Crystal	Theory	ρ [g cm⁻³]
non-crystalline Ta₂O₅–Al₂O₃–SrO (42.2 mol% Ta₂O₅, 41.3 mol% Al₂O₃, 16.5 mol% SrO)	an ML model of a learned potential	5.5